| Compound | Theory | Remark | Work of separation [J m-2] |
|---|---|---|---|
| Ta-terminated tungsten carbide-type TaN(0001) covered by Pd(001) | ML-r2SCAN+rVV10 | this method failed a lab check | 5.90 |
| TiSi(001) covered by W(110) | ML-r2SCAN+rVV10 | this method failed a lab check | 4.32 |